Q: What does ML-r2SCAN meta-GGA give for HfZr$_3$Pd$_4$Au$_4$ (space group #15)?
A: The reflectivity at 550 nm is 47 %.

Q: What does ML-r2SCAN meta-GGA give for SrAl$_4$In$_2$Ga (space group #166)?
A: The reflectivity at 550 nm is 74 %.

Task: estimate the ML-r2SCAN meta-GGA result for MgAu4In (space group C2/m).
Answer: reflectivity at 550 nm 71 %

Task: estimate the ML-r2SCAN meta-GGA result for Ni$_4$Sb$_3$Rh$_2$Au$_3$Se$_{11}$ (space group #139).
Answer: reflectivity at 550 nm 49 %